Properties predicted by machine learning for materials that may not exist (not calculations).

## LaSI (#59), (0 0 1) face
ML-DFT-r2SCAN results
ionisation energy: 7.00 eV

## CaSrH$_{4}$ (#129), (0 0 1) face
ML-DFT-r2SCAN results
ionisation energy: 4.14 eV

## Pd$_{3}$Cu$_{2}$Rb$_{10}$I$_{20}$ (#70), (0 1 0) face
ML-r2SCAN+rVV10 results
ionisation energy: 5.14 eV

## ScRb$_{3}$Te$_{3}$ (#12), (2 0 1) face
ML-DFT-r2SCAN results
ionisation energy: 3.98 eV